BiS2 (C2/m), (010) surface, from the bulk band edges by ML-HSE06 hybrid DFT → ionization potential (IP) 5.60 eV
Cd2ClF3 (Cmcm), (010) face, from the bulk band edges by ML-r2SCAN meta-GGA → ionization potential (IP) 8.40 eV
SeO (Fddd), (010) face, from the bulk band edges by ML-r2SCAN+rVV10 → ionization potential (IP) 5.75 eV
BaTl2PdO5 (P4/mbm), (100) face, from the bulk band edges by ML-r2SCAN meta-GGA → ionization potential (IP) 5.44 eV
CaAl2O4 (P21), (001) face, from the bulk band edges by ML-r2SCAN meta-GGA → ionization potential (IP) 7.29 eV
LaCoF7 (P21/c), (010) face, from the bulk band edges by ML-HSE06 hybrid DFT → ionization potential (IP) 10.88 eV
SrMnO3 (R-3m), (01-12) face, from the bulk band edges by ML-r2SCAN+U → ionization potential (IP) 5.26 eV
GeSb2S4 (R-3m), (10-14) face, from the bulk band edges by ML-r2SCAN meta-GGA → ionization potential (IP) 4.82 eV